{"compound": "BeS", "space_group": "F-43m", "system": "Cl on S's site", "method": "ML-HSE06", "remark": "further charges may be stable", "(0/+1) defect level above the top of the valence band [eV]": 3.99}
{"compound": "Ta3Mo", "space_group": "Cmmm", "method": "ML-r²SCAN", "unscreened plasma frequency [eV]": 7.37}
{"compound": "CsCuSe", "space_group": "P63/mmc", "method": "ML-r²SCAN", "ε∞ (r2SCAN)": 6.62}
{"compound": "La3ZnBi5", "space_group": "No. 193", "system": "neutral lanthanum vacancy, lanthanum-rich environment", "method": "ML-r2SCAN+rVV10", "formation enthalpy [eV]": 4.25}